Approximate values: calculated results with some random noise added.

The approximate r2SCAN (VASP, relaxed) result for the shift of the electron barrier of a-Ti₀.₅₀Si₀.₅₀/Si contact sample #11 with Si-site As in the film (site #7, neighbors 5 × Ti, 3 × Si) is about -0.1 eV.
As for P for Si in plane 2 (site 1, with 1 Ti and 4 Si as neighbours) at a contact of amorphous Ti0.50Si0.50 on Si, sample 11, the shift of the electron barrier with approximate HSE06 with spin–orbit coupling comes out at about -0.29 eV.
Approximate r2SCAN (VASP, relaxed, force limit: 0.01, spin orbit: False) puts the shift of the electron barrier for the Sb-for-Si substitution at plane 2, site 2 (4-fold coordinated by Si) in a-Ti₀.₅₀Si₀.₅₀-on-Si contact sample 10 at -0.12 eV.
As for In in a void of the film (site 1, with 1 Ti, 5 Ge and 2 Si as neighbours) at a contact of amorphous Ti0.50(Si,Ge)0.50 on Si0.5Ge0.5, sample 15, the shift of the electron barrier with approximate r2SCAN (VASP, relaxed, spin orbit: False) comes out at about -0.1 eV.
At the approximate r2SCAN (VASP, relaxed) level, the shift of the electron barrier for the S-doped a-Ti₀.₅₀(Si,Ge)0.50/Si₀.₅Ge₀.₅ interface (sample 6, dopant on Si site 1 in layer 1, coordination 3 Ti + 2 Ge + 1 Si) is -0.1 eV.
Based on approximate r2SCAN (Ansatz, on VASP's structure), the shift of the electron barrier for C for Si in the film (site 7, with 7 Ti and 2 Si as neighbours) at a contact of amorphous Ti0.62Si0.38 on Si, sample 1 is estimated at about 0.05 eV.
The approximate HSE06 with spin–orbit coupling number for the shift of the electron barrier of As for Si in the film (site 23, with 7 Ti and 2 Si as neighbours) at a contact of amorphous Ti0.50Si0.50 on Si, wide sample 7 is about 0.02 eV.
Applied to the As-for-Si substitution at plane 4, site 1 (4-fold coordinated by Si) in a-Ti₀.₃₃Si₀.₆₇-on-Si contact sample 3, approximate r2SCAN (Ansatz, on VASP's structure) gives the shift of the electron barrier as about -0.86 eV.
The value we adopt for the approximate HSE06 (VASP, unrelaxed, k points: 4) shift of the electron barrier of sample 23 of the junction between amorphous Ti₀.₅₀Si₀.₅₀ and the underlying Si with one P atom in an interstice of the film (site 2, coordination shell of 3 Ti and 5 Si) is 0.07 eV.
For the shift of the electron barrier of the Sb-for-Si substitution at plane 2, site 1 (4-fold coordinated by Si) in a-Mo₀.₃₃Si₀.₆₇-on-Si contact sample 4, approximate r2SCAN (VASP, relaxed, force limit: 0.01, spin orbit: False) yields about -0.54 eV.
Approximate r2SCAN (VASP, relaxed) puts the shift of the electron barrier for the Ga-for-Si substitution in layer 3 of a-Ti₀.₃₃(Si,Ge)0.67/Si₀.₅Ge₀.₅ interface sample 4 (site 2, NN: 1 Ge + 3 Si) at about 0.55 eV.
Approximate HSE06 (Ansatz, unrelaxed) puts the shift of the electron barrier for B-doped a-Ti₀.₅₀Si₀.₅₀/Si contact sample 14 (dopant on Si site 4, layer 2, coordination: 3 Ti + 3 Si) at 0.19 eV.
For Ga-doped a-Ti₀.₃₃Si₀.₆₇/Si contact sample 2 (dopant on Si site 3, layer 1, coordination: 2 Ti + 4 Si), the shift of the electron barrier at the approximate r2SCAN (VASP, relaxed) level of theory is 0.0 eV.
Approximate HSE06 with spin–orbit coupling shift of the electron barrier for As-doped a-Ti₀.₅₀Si₀.₅₀/Si contact sample 11 (dopant on Si site 3, layer 1, coordination: 6 Ti + 2 Si): 0.03 eV.
The approximate r2SCAN (VASP, unrelaxed) value of the shift of the electron barrier for As substituting for Ge in plane 5 (site 3, 2 Ge and 2 Si neighbors) at the a-Ti₀.₅₀(Si,Ge)0.50/Si₀.₅Ge₀.₅ interface, sample 22 is about -0.9 eV.
Using approximate r2SCAN (VASP, relaxed), we find that the shift of the electron barrier for Sb-doped a-Pt₀.₅₀Si₀.₅₀/Si contact sample 1 (dopant on Si site 4, layer 1, coordination: 1 Pt + 3 Si) is -0.39 eV.
